Rough figures, taken from calculations and perturbed at random

{"compound": "AlN", "system": "interstitial Cl diffusion, 1- charge state", "method": "approximate hybrid DFT (HSE06)", "remark": "r2SCAN's barrier changed by +0.32 eV from the smaller supercell to the larger, so it may not be converged in the cell's size", "migration barrier (within the (0 0 1) plane) [eV]": 0.89}
{"compound": "diamond cubic Si", "space_group": "Fd-3m", "system": "Au on Si's site next to Se on Si's site", "method": "approximate hybrid DFT (HSE06)", "transition level below conduction band (+2/+1) [eV]": 1.23}